Surrogate-model predictions

α-Al2O3, Ta on Al's site next to interstitial H by ML-estimated HSE06 (remark: shallow levels aren't counted) → +3/+1 charge-state transition energy above the VBM 3.77 eV